Surrogate-model predictions for real and hypothetical materials (not calculations):

Within ML-DFT-r2SCAN, In<sub>2</sub>AsP(110) with a Ga overlayer is found to have an interfacial energy of 0.48 J/m².